Surrogate-model predictions for known or invented materials:

ML-r2SCAN with HSE06 band edges run on AlSr2BaO4F (space group I4/mcm), Al-site Be (remark: further charges may be stable) finished: (0/-) thermodynamic transition level above the valence band edge = 1.43 eV
ML-DFT-r2SCAN run on Sn3InSc2 (space group I41/amd) finished: bare plasma frequency ωpl = 4.01 eV